Output of a DFT surrogate (not simulated directly).

Task: estimate the ML-r2SCAN+rVV10 result for Ga (010) on a Mo2C (101) substrate.
Answer: spacing 1.54 Å

Q: What does ML-DFT (r2SCAN) give for NiGa6Si (#123)?
A: The elastic constant (C12) is 65 GPa.

Task: estimate the ML-DFT (r2SCAN) result for Na2Li2TcO4 (#176).
Answer: hole mass (along c) 9.8 m_e

Q: What does ML-DFT (r2SCAN) give for La4ZnSi7Ni3Pd (P21/c)?
A: The interband ε2 (1 eV) is 23.9.

Q: What does ML-DFT (r2SCAN) give for Sr3Mg2Cu2P4 (P-3m1)?
A: The hole mass (along c) is 5.1 m_e.

Task: estimate the ML-r2SCAN+rVV10 result for Ga4As3S (#6).
Answer: formation energy with spin-orbit coupling -0.43 eV/atom

Q: What does ML-DFT (r2SCAN) give for Sc15S22 (#12)?
A: The interband ε2 (1.25 eV) is 0.93.

Q: What does ML-DFT (r2SCAN) give for NaLiTl2Ag2P2 (Cm)?
A: The r2SCAN gap without the coupling is 0.24 eV.

Q: What does ML-r2SCAN with spin–orbit coupling give for GaVO4 (#14)?
A: The r2SCAN gap with the coupling is 3.21 eV.

Task: estimate the ML-DFT (r2SCAN) result for Sr5P3F (P63/mcm).
Answer: electron mass (in the ab plane) 1.42 m_e

Task: estimate the ML-DFT (r2SCAN) result for SrNiZn2Ga (#123).
Answer: absorption of a small sphere in water (700 to 1350 nm) 5.50 μm²/μm³

Q: What does ML-hybrid DFT (HSE06) give for RbCaAlF6 (#74)?
A: The estimated band gap with spin-orbit coupling is 8.91 eV.